Surrogate-model predictions

surrogate HSE06 run on crystalline InGaZnO4, with Ga and Zn ordered in rows, substitutional S on the O site and the H_i defect side by side finished: pair binding energy (S_O(+2) + H_i(+1) → S_O–H_i(+3)) = -0.46 eV
ML-predicted HSE06 run on CaF2 (Fm-3m), As occupying one Ca site with Cu substituting for Ca as its nearest neighbour finished: energy gain upon As_Ca(+1) + Cu_Ca(0) → As_Ca–Cu_Ca(+1) = 0.76 eV
ML-estimated HSE06 run on 4H-SiC, interstitial Mn as a nearest neighbour of one Ti atom in place of a host Si atom finished: pair binding energy at total charge +2 = 0.69 eV
ML-predicted HSE06 run on alpha-quartz SiO2 (P3221), 1NN complex of one Al atom in place of a host Si atom with N substituting for O finished: fixed-charge binding energy (q = +2) = 2.66 eV
estimated HSE06 run on rock-salt MgO, B on Mg's site next to Hf on Mg's site finished: binding energy (attraction positive) for B_Mg(+1) + Hf_Mg(+1) → B_Mg–Hf_Mg(+2) = 0.53 eV
ML-estimated HSE06 run on diamond-cubic Ge, Cl atom occupying a Ge site next to S at a Ge site finished: binding energy, neutral complex from neutral partners = 1.15 eV
ML-predicted HSE06 run on diamond cubic Si (Fd-3m), nearest-neighbour configuration of a single Li interstitial and a single S atom replacing Si finished: binding energy (positive if they attract) (S_Si(+1) + Li_i(+1) → S_Si–Li_i(+2)) = -0.16 eV
ML-HSE06 run on theta-Al2O3, Be_i-H_i pair finished: binding energy of the complex formed via Be_i(0) + H_i(-1) → Be_i–H_i(-1) = 0.34 eV